Estimated by a model fitted to DFT

Formula, Functional, Remark, Work of separation [J/m²]
Fm-3m SrS(100) on R-3m Ca2PI(10-14), ML-estimated r2SCAN+rVV10, -, 1.03
Pt(001) on CaTiO3(100) (orthorhombic perovskite structure), ML-estimated r2SCAN+rVV10, this method failed a lab check: a work of adhesion's change between two substrates, 1.11
palladium(110) (Fm-3m) covered by titanium nitride (100) (Fm-3m), ML-estimated r2SCAN+rVV10, -, 2.61
SrPd5(10-10) (P6/mmm) covered by neodymium monotelluride (100) (Fm-3m), ML-estimated r2SCAN+rVV10, -, 2.61
thorium mononitride (100) (Fm-3m) covered by titanium hydride (101) (I4/mmm), ML-estimated r2SCAN+rVV10, -, 1.56
Pt3Si(10-1) (C2/m) covered by holmium monosulfide (100) (Fm-3m), ML-estimated r2SCAN+rVV10, -, 2.29
gallium germanium telluride (0001) (R-3m) covered by Ag2BaSnSe4(010) (I222), ML-estimated r2SCAN+rVV10, -, 0.25
calcium hexafluoroplatinate (01-12) (R-3) covered by Pd4Se(110) (P-42_1c), ML-estimated r2SCAN+rVV10, this method failed a lab check: work of separation, 0.84